ZrNi3 on β-Ga2O3(100); ML-r²SCAN with HSE06 band edges (remark: this method failed a lab check); n-SBH: 0.2 eV
orthorhombic FePd5Cu6 in Immm; ML-r2SCAN meta-GGA; ωp: 4.8 eV
a-Ge0.41Te0.41S0.18; ML-r²SCAN+D3 (remark: a learned potential made the glass); estimated bandgap without tail states: 1.1 eV
MoNi4 on Si(110); ML-r²SCAN with HSE06 band edges (remark: this method failed a lab check); n-SBH: 0.6 eV
hexagonal NbSi2 (0001)/chalcopyrite AgAlTe2 (103) interface, lattice match 4; ML-r²SCAN+rVV10 with HSE06 band edges (remark: this method failed a lab check); n-SBH: 1.2 eV
CaNi2(PO4)2 in R-3; ML-r²SCAN+U; ΔHf: -2.4 eV atom⁻¹
InAlAs (In content 31.25%)/InAs0.0625P0.4375Sb0.5 (substrate: GaAs(001)); ML-HSE06 + SOC (remark: this method failed a lab check); conduction band discontinuity ΔEc (positive if higher in the second layer): -0.6 eV
triclinic SrNF5(10-1) in P-1; ML-r2SCAN meta-GGA; surface energy γ: 0.2 J/m^2
I41md NbP(001) on C2 BaTi2O5(10-1); ML-r²SCAN+rVV10 (remark: this method failed a lab check); work of separation W_sep: 2.4 J/m^2
CoAl (110) bonded to baddeleyite-type ZrO2 (001); ML-r²SCAN+rVV10 (remark: this method failed a lab check); work of separation W_sep: 1.6 J/m^2
monoclinic Li3AcPu2GaS8 in C2; ML-r2SCAN meta-GGA; ωp: 0.3 eV
orthorhombic SnLi4·2H2O in Pbcn; ML-r²SCAN+rVV10; compression modulus: 32 GPa
YPd3 on AlGaAs2(110); ML-r2SCAN meta-GGA; interfacial energy: 0.3 J/m^2
orthorhombic BaNi3O4 in Cmmm, terbium-on-nickel substitution, at the defect's most favorable μ limit; ML-r²SCAN with HSE06 band edges (remark: further charges may be stable); formation energy (EF = Eg/2): 2.2 eV
GaN covered by amorphous Sc0.9Ca0.1O1.24N0.14; ML-r²SCAN with hybrid band edges (remark: a learned potential made the glass; this method failed a lab check); CBO (insulator relative to the semiconductor): 1.6 eV
Ca3Zn3Te2O12 in Ia-3d, C on O's site; ML-DD-RSH-CAM (remark: further charges may be stable); ε(0/−1) − Ev: 5.0 eV